Estimates, from a fitted model

Columns: ML-estimated band gap [electron-volts]; ML-estimated dielectric constant ε_∞; ML-estimated Youngs modulus [GPa]; ML-estimated bulk modulus [GPa]; ML-estimated Debye temperature [kelvins]
K2In2.94Ga0.06CuSe6 1.6, 5.4, 34.0, 27, 180
La4NiS10Sb2 1.3, 7.6, 72, 58, 266
BaGeH6 2.8, 4.54, 47.5, 27, 309
Na2In0.15Ga1.85SiS6 3.5, 4.19, 37.2, 29, 263
GeIn4Mg4S12 2.9, 5.2, 62, 53, 288
Fe0.85Mg0.15Te2 0.27, 20.9, 92, 62, 263
Cs2Mo3O13Se 3.1, 3.68, 44.1, 35, 247
MgOZn 2.7, 4.75, 141, 100, 509
AgS3TlZr 1.5, 8.4, 53, 43, 197
Zn0.73Sr0.27O 3.4, 3.68, 122, 110, 399
Nd2Co1.4Mg0.6IO9 2.2, 4.18, 150, 130, 418
Na2Te4Zn3 2.2, 6.8, 33.1, 28, 173
BrNaO2Pb 3.1, 3.79, 38.1, 34, 195
LaNS 1.6, 7.1, 107, 90, 318
Al0.9Ga0.1As0.57Sb0.43 1.6, 9.4, 89, 66, 333
Cs2Pb0.92Hg0.08Cl6 2.9, 2.99, 13.8, 11, 123